At the ML-r2SCAN level, Sr6LuO8 (Fm-3m) shows an intraband plasma frequency of 1.1 eV.
According to ML-PBEsol, LiYSb2Pd6Pt6 (Pmm2) has a bulk resistivity at room temperature of 22 μΩ cm.
According to ML-r2SCAN, Sr9HfIn2B6Pt21 (R-3m) has a predicted band gap E$_{g}$ of 0.0 eV.
At the ML-r2SCAN level, amorphous gallium-niobium-iron-boron (38 at.% Ga, 19 at.% Nb, 15 at.% Fe and 28 at.% B) (remark: a learned potential made the glass; the modulus is about 15% above a fully relaxed glass's) shows a Young's modulus of 147 GPa.
According to ML-r2SCAN+D3, amorphous antimony-tellurium-selenium (14 at.% Sb, 50 at.% Te and 36 at.% Se) (remark: a learned potential made the glass) has an energy of formation (E$_{form}$) of 0.0 eV atom⁻¹.
According to ML-r2SCAN, a (110) slab of Zn$_{2}$HfMg (Fm-3m, cubic) has an E$_{vac}$ − E$_{F}$ of 4.2 eV.
At the ML-r2SCAN level, Sr$_{3}$In$_{2}$N$_{4}$ (C2/c, monoclinic) shows a predicted band gap E$_{g}$ of 1.3 eV.
At the ML-HSE06, on the structure from r2SCAN level, PbVO$_{3}$ (P4mm, tetragonal) shows a high-frequency dielectric constant of 5.0.
According to ML-PBEsol, Pt$_{4}$Bi (I4/m, tetragonal) has a predicted band gap E$_{g}$ of 0.0 eV.
At the ML-r2SCAN+rVV10 level, amorphous Hf$_{24.4}$La$_{14.3}$O$_{43.5}$N$_{17.8}$ (remark: a learned potential made the glass) shows a Young's modulus of 115 GPa.
According to ML-HSE06+SOC, Zn0.1875Mg0.8125S/ZnS0.625Te0.375 on MgS0.6875Se0.3125(110) (remark: this method failed a lab check) has a valence band offset of the first layer with respect to the second layer of -1.7 eV.
According to ML-r2SCAN, RaRhO$_{5}$ (P-1, triclinic) has a valence-band hole effective mass of 5 m₀.